Estimated by a model fitted to DFT

According to ML-estimated HSE06, the Zn–I complex (Zn_Ga–I_O) in beta-gallium oxide has a binding energy Eb for neutral defects (positive means attraction) of 4.15 eV.
According to ML-predicted HSE06, the Zn–In complex (Zn_Zr–In_Zr) in m-zirconia (remark: shallow levels aren't counted) has a (+1/0) thermodynamic transition level above the valence band edge of 0.44 eV.
At the ML-predicted r²SCAN level, Pt hopping between interstitial positions in tungsten diselenide (WSe₂) (#194) (bulk 2H, charge state 0) shows a migration barrier of 1.25 eV.
At the estimated HSE06 level, O on Al's site next to Re on Al's site in alpha-Al2O3 (R-3c) (remark: shallow levels aren't counted) shows a (-5/-6) thermodynamic transition level above the valence band edge of 7.97 eV.